Machine-learning estimates, not calculations

ML-predicted r2SCAN+rVV10 run on hexagonal InGaO₃(0001) covered by α-BiNbO₄(010) finished: work of separation = 1.19 J/m²
ML-predicted r2SCAN+rVV10 run on Fm-3m Co(100) on P63/mmc Sc2O2S(0001) (remark: this method failed a lab check: work of separation) finished: work of separation = 1.34 J/m²
ML-predicted r2SCAN+rVV10 run on bcc Nb(100) covered by cubic V₃Sb(110) finished: work of separation = 4.9 J/m²
ML-predicted r2SCAN+rVV10 run on β′-TaRu(101) covered by hexagonal Be(0001) finished: work of separation = 4.26 J/m²
ML-predicted r2SCAN+rVV10 run on CuPd(110) on MgGa2O4(001) (spinel structure) (remark: this method failed a lab check: a work of adhesion's change between two substrates) finished: work of separation = 1.03 J/m²
ML-predicted r2SCAN+rVV10 run on cubic Mg₂Sn(110) covered by hexagonal Tc(0001) (remark: this method failed a lab check: work of separation) finished: work of separation = 2.45 J/m²
ML-predicted r2SCAN+rVV10 run on Fm-3m Ir(111) on Amm2 La4O4Se3(110) (remark: this method failed a lab check: work of separation) finished: work of separation = 1.79 J/m²
ML-predicted r2SCAN+rVV10 run on cubic BaNbO₃(110) covered by cubic FeCo(110) finished: work of separation = 2.21 J/m²
ML-predicted r2SCAN+rVV10 run on TaN(10-11) [P-62m] covered by pyrochlore Bi₂Ru₂O₇(100) finished: work of separation = 2.19 J/m²
ML-predicted r2SCAN+rVV10 run on tetragonal Cu₂CdGeSe₄(103) covered by tetragonal CuGaSe₂(103) finished: work of separation = 0.88 J/m²
ML-predicted r2SCAN+rVV10 run on cubic BaZrO₃(100) covered by rock-salt NdSb(100) (remark: this method failed a lab check: work of separation) finished: work of separation = 0.89 J/m²
ML-predicted r2SCAN+rVV10 run on β-Ta₂N(10-10) covered by hexagonal Ti₂InN(0001) finished: work of separation = 4.51 J/m²
ML-predicted r2SCAN+rVV10 run on P6/mmm BaAg5(0001) on P63mc PbI2(0001) [4H polytype] (remark: this method failed a lab check: work of separation) finished: work of separation = 0.41 J/m²
ML-predicted r2SCAN+rVV10 run on cubic ZnSe(110) covered by CsCl-type SmRh(110) (remark: this method failed a lab check: work of separation) finished: work of separation = 1.61 J/m²
ML-predicted r2SCAN+rVV10 run on Ti(0001) on PdSi(111) (MnP structure) (remark: this method has passed no lab check, and failed one on pairs that react) finished: work of separation = 4.06 J/m²
ML-predicted r2SCAN+rVV10 run on rhombohedral Cs₂O(10-14) covered by fcc Pd(100) (remark: this method failed a lab check: work of separation) finished: work of separation = 1.09 J/m²